# Machine-learning estimates for materials that may not exist

ML-r²SCAN predicts that amorphous Al90La10 oxide (remark: a learned potential made the glass) has a formation energy per atom (ΔE_f) of -3.19 eV/atom.
an ML model of a dielectric-dependent hybrid + SOC gives the junction between β-Al1.5In0.25Ga0.25O3 and β-(AlxGa1−x)2O3 (x = 0.625) grown on β-AlIn0.25Ga0.75O3(010) (remark: this method failed a lab check) a conduction-band edge of the second layer above that of the first layer of 0.35 eV.
ML-r2SCAN with HSE06 band edges predicts that substitutional vanadium on the Sn site in ordered CdSn0.5Si0.5P2 (space group I-4) (remark: further charges may be stable) has a (+/0) level relative to the valence band maximum of 0.23 eV.
ML-r²SCAN gives the (001) surface of InHfTaN4 (space group Pnma) an E_vac − E_VBM of 5.48 eV.